Estimates from a network trained on simulations for real and hypothetical materials (not calculations)

Crystal; Symmetry; System; Functional; Remark; Defect formation energy ΔHD,q (q = 0, EF = EV) [eV]
ErPO4; I4_1/amd; Y_Er center, growth conditions most conducive to defect formation; ML-r²SCAN with HSE06 band edges; further charges may be stable; 0.15
Ag2BeSnSe4; I-4; Cr_Be center, growth conditions most conducive to defect formation; ML-r²SCAN+rVV10 with HSE06 band edges; further charges may be stable; 1.11
cation-ordered rock-salt Li3NbO4; -; Au_O center, growth conditions most conducive to defect formation; ML-r²SCAN with HSE06 band edges; further charges may be stable; 3.94
BaZnS2; Pnma; Se_S center, growth conditions most conducive to defect formation; ML-r²SCAN+rVV10 with HSE06 band edges; further charges may be stable; 0.19
MnGeTe; Pbca; Vac_Mn center, growth conditions most conducive to defect formation; ML-r²SCAN with HSE06 band edges; further charges may be stable; 0.92
brownmillerite Ba2In2O5; -; K_Ba center, growth conditions most conducive to defect formation; ML-r²SCAN with HSE06 band edges; further charges may be stable; 1.38
CaLiScS3; P2_1/m; Li_Ca center, growth conditions most conducive to defect formation; ML-r²SCAN with HSE06 band edges; further charges may be stable; 1.28
MgCO3; R-3c; F on O's site, in the growth that favours it most; ML-r²SCAN with HSE06 band edges; further charges may be stable; 3.07